{"compound": "tetragonal Bi3ZnPd4La2", "space_group": "P-4m2", "method": "ML-r2SCAN meta-GGA", "reflectance at a wavelength of 633 nm [%]": 48.8}
{"compound": "Hg0.5Cd0.5S/CdS on Hg0.5Cd0.5S(001)", "method": "ML-HSE06 + SOC", "estimated bandgap of CdS [eV]": 2.07}